Output of a DFT surrogate for known or invented materials.

1. La₄YNiAu₈ (No. 189): ML-r2SCAN meta-GGA vl 3.17 km/s
2. ZnMnBiS4 (Imma): ML-r2SCAN meta-GGA vl 4.41 km/s